The (001) surface of Mg2Cd2TeS3 (C2) (from the bulk band edges) was studied in ML-r2SCAN+rVV10, where its ionization energy equals 6.37 eV.
the (010) Ba3 O1 P3 surface (P2<sub>1</sub>/c) (from the bulk band edges) was studied in ML-DFT-HSE06, where its ionization energy equals 2.87 eV.
the (210) B1 RaS surface (from the bulk band edges) was studied in ML-DFT-HSE06, where its ionization energy equals 4.83 eV.
The (010) surface of Ag2PbSiS4 (I222) (from the bulk band edges) was studied in ML-r2SCAN+rVV10, where its ionization energy equals 5.24 eV.
The (010) surface of K5TaO5 (Pbcm) (from the bulk band edges) was studied in ML-DFT-r2SCAN, where its ionization energy equals 2.76 eV.
Within ML-DFT-r2SCAN, the (010) surface of CdIn14Ge7S8 (Pca21) (from the bulk band edges) is found to have an ionization energy of 4.86 eV.
Within ML-DFT-HSE06, the (011) Cu1 F2 surface (Pnma) (from the bulk band edges) is found to have an ionization energy of 9.18 eV.
the (111) cubic Mg<sub>2</sub>Si surface (from the bulk band edges) was studied in ML-DFT-HSE06, where its ionization energy equals 3.30 eV.